A fitted model's guesses for known or invented materials (not calculations)

TlInCo4Sb2 (space group P-3m1)
functional: ML-r2SCAN meta-GGA
real part of the dielectric function at 633 nm: 1.1

SrZn5 intermetallic (space group #63)
functional: ML-r2SCAN meta-GGA
real part of the dielectric function at 633 nm: 1.0

CrSiSe2B (space group P42/mmc)
functional: ML-r2SCAN meta-GGA
real part of the dielectric function at 633 nm: 8.4

Sr3Ni4Mn4 intermetallic (space group #71)
functional: ML-r2SCAN meta-GGA
real part of the dielectric function at 633 nm: -2.5

VIr3B4 (vanadium iridium boride) (space group #176)
functional: ML-r2SCAN meta-GGA
real part of the dielectric function at 633 nm: 6.4

N4Cu3Rh (space group #166)
functional: ML-r2SCAN meta-GGA
real part of the dielectric function at 633 nm: -1.4

ZrFe4B (zirconium iron boride) (space group #191)
functional: ML-r2SCAN meta-GGA
real part of the dielectric function at 633 nm: -2.2

Al4Ga2Te2Pd9 (space group Cmmm)
functional: ML-r2SCAN meta-GGA
real part of the dielectric function at 633 nm: -5.5

CaAg2Zn3 intermetallic (space group #191)
functional: ML-r2SCAN meta-GGA
real part of the dielectric function at 633 nm: -14.4

BaLa9Co8Ag2 intermetallic (space group #139)
functional: ML-r2SCAN meta-GGA
real part of the dielectric function at 633 nm: -0.4

Ce2ReMoN6 (space group P21/c)
functional: ML-r2SCAN meta-GGA
real part of the dielectric function at 633 nm: 7.6

InNb2S (space group P4/nmm)
functional: ML-r2SCAN meta-GGA
real part of the dielectric function at 633 nm: 1.8

VTi8 intermetallic (space group #215)
functional: ML-r2SCAN meta-GGA
real part of the dielectric function at 633 nm: 0.0

Mg12Nb8In3Sn intermetallic (space group #187)
functional: ML-r2SCAN meta-GGA
real part of the dielectric function at 633 nm: -3.1

LaNiIn2 intermetallic (space group #162)
functional: ML-r2SCAN meta-GGA
real part of the dielectric function at 633 nm: 0.1

Sr4Ag2Ta intermetallic (space group #166)
functional: ML-r2SCAN meta-GGA
real part of the dielectric function at 633 nm: -5.4

CaCo2Ga2 intermetallic (space group #139)
functional: ML-r2SCAN meta-GGA
real part of the dielectric function at 633 nm: -3.4

La6Te2As3Se (space group #12)
functional: ML-r2SCAN+rVV10
real part of the dielectric function at 633 nm: 6.8

Sc2MgZrPt4 intermetallic (space group #51)
functional: ML-r2SCAN meta-GGA
real part of the dielectric function at 633 nm: -7.6

Mg4MnNb3Ti8 (space group R-3m)
functional: ML-r2SCAN meta-GGA
real part of the dielectric function at 633 nm: -2.0

Sr2CuPd3Al4 (space group P-4m2)
functional: ML-r2SCAN meta-GGA
real part of the dielectric function at 633 nm: -13.8

Ti3TaAl2C2 (titanium tantalum aluminum carbide) (space group #156)
functional: ML-r2SCAN meta-GGA
real part of the dielectric function at 633 nm: 4.8

SrMgCuAl2 intermetallic (space group #119)
functional: ML-r2SCAN meta-GGA
real part of the dielectric function at 633 nm: -4.8

Ni2GeSb (space group P-6m2)
functional: ML-r2SCAN meta-GGA
real part of the dielectric function at 633 nm: -6.2